# Surrogate-model predictions for real and hypothetical materials (not simulated directly)

ML-RPBE run on (0001)-oriented ZrPtZn4 surface [P6/mmm] finished: ΔE_H (RPBE) = -0.18 eV
ML-r²SCAN+rVV10 with HSE06 band edges run on P63/mmc LiO(11-20) on Fm-3m KF(100) finished: VBM of LiO relative to KF = 2.99 eV
ML-r²SCAN run on (10-14)-oriented Tl2HfSi3O9 surface [P6_3/m], from the bulk band edges finished: valence band maximum below the vacuum level = 6.72 eV
ML-r²SCAN run on a-Si0.68Sc0.19Al0.13O0.96N0.59 (remark: a learned potential made the glass) finished: ΔE_form = -2.30 eV/atom
ML-r²SCAN+U run on GdV4CuMo2O12 [P2_1] finished: hole effective mass = 7.9 m₀
an ML model of a learned potential run on a-SiO2–Al2O3–Y2O3 (85.1 mol% SiO2, 13.2 mol% Al2O3, 1.7 mol% Y2O3) finished: volumetric mass density = 2.35 g/cm³
ML-r²SCAN+rVV10 run on PdS6F2 [C2/m], at 300 K finished: monoisotopic lattice thermal conductivity = 1.90 W/mK
ML-DD-RSH-CAM with spin-orbit coupling run on ScAl7Bi8Pb4O28 [R32] finished: predicted electronic band gap = 4.01 eV
ML-r²SCAN+rVV10 with HSE06 band edges run on film of Au(001) on SrF2(111) finished: Schottky barrier to the conduction band = 4.38 eV
ML-HSE06 run on IrYO2 [P6_3/mmc] finished: predicted electronic band gap = 0.00 eV
ML-r²SCAN+U run on Ba2MgF6 [I4/mmm], (001) surface finished: surface energy per unit area = 0.50 J/m²
ML-r²SCAN on a learned potential's paths run on Ag2CdSiTe2S2 [C2], silver vacancy migration, ion charge: 1, path: the easiest finished: diffusion energy barrier = 0.38 eV